These notes report only estimates from a machine-learned model of what the named methods would give, not calculations or measurements. Some random noise has been added.

The short answer is that the estimated HSE06 neutral binding energy (referenced to the two isolated neutral defects, positive if pairing is favoured) for SiC (F-43m) containing an extra Au atom between lattice sites and the Bi-on-C substitution as nearest neighbours is 1.08 eV.
For a system consisting of a single P atom replacing Si where WSi2 meets SiGe(110) (remark: an idealized interface), the estimated r2SCAN dopant segregation energy (positive if the dopant prefers the semiconductor interior to every interface site) is -0.9 eV.
Density functional theory with estimated HSE06 puts the binding energy (energy released when two neutral defects form a neutral pair) for Ni occupying one Ti site paired with one C atom in place of a host Ti atom at nearest-neighbour distance in TiO2 (I41/amd) at 0.32 eV.
Checked the estimated HSE06 total cluster binding energy for a dopant-vacancy complex of composition SnTe2V in germanium (remark: all defects neutral) and got 4.99 eV.
Estimated HSE06 predicts the binding energy (drop in energy from two distant neutral defects to one neutral pair) for substitutional Mn on the La site with one Fe atom in an interstitial position as its nearest neighbour in rhombohedral LaAlO3 to be about 3.41 eV.
For the Te_As substitutional defect in the first coordination shell of H occupying one As site in GaAs (remark: all defects neutral), the defect-defect binding energy expected from estimated HSE06 is 1.13 eV.
The neutral-state binding energy obtained with estimated HSE06 for C occupying one Zn site immediately neighbouring the In-on-Zn substitution in zinc-blende ZnSe is 0.74 eV.
This section concerns substitutional Cr on the C site immediately neighbouring O at an interstitial site in diamond, whose defect-pair binding energy (all species neutral, positive for attraction) in estimated HSE06 is about 3.07 eV.
In the case of Ta(110) deposited over 1 ML of B on Ni2Si(100) (Co2Si structure) (remark: not checked against measurements), the relaxed work of separation (cost per unit area of detaching the film, with the impurity on the more favourable face) from estimated r2SCAN is 3.95 J/m2.
This section concerns substitutional Fe on the Si site adjacent to Bi substituting for Si in SiGe, ordered as zinc blende (the real alloy is random), whose binding energy (cost of moving the two defects far apart, all species neutral) in estimated HSE06 is about 1.27 eV.
Note that the estimated r2SCAN interfacial segregation energy for the Pt_i defect at the SiGe(001) face beneath a layer of Nb5Si3 (remark: an idealized interface) is -2.17 eV.
